# Surrogate-model predictions for real and hypothetical materials

LaCo3Cu4F19 [P21/c] was studied in ML-r2SCAN+U (remark: without LO-TO splitting), where its top zone-centre optical mode equals 574 1/cm.
Li2MgSnS4 [Pmn21] was studied in ML-r2SCAN+rVV10 (remark: without LO-TO splitting), where its top zone-centre optical mode equals 411 1/cm.
Within ML-r²SCAN, Ni15Mn5Sr10Te3Se2 [C2] (remark: without LO-TO splitting) is found to have a top zone-centre optical mode of 288 1/cm.
indium yttrium vanadium oxide (In2YV3O12) [C2/m] was studied in ML-r2SCAN+U (remark: without LO-TO splitting), where its top zone-centre optical mode equals 964 1/cm.
Within ML-r²SCAN, Ce3CsI4O4F4 [R3] (remark: without LO-TO splitting) is found to have a top zone-centre optical mode of 615 1/cm.
Within ML-r2SCAN+rVV10, Mn4O10 [C2/m] (remark: without LO-TO splitting) is found to have a top zone-centre optical mode of 1026 1/cm.
CaMg4CdAs4O20 [C2/c] was studied in ML-r²SCAN (remark: without LO-TO splitting), where its top zone-centre optical mode equals 1043 1/cm.
Zn2GeSiAs4 [I-4] was studied in ML-r2SCANh (remark: without LO-TO splitting), where its top zone-centre optical mode equals 390 1/cm.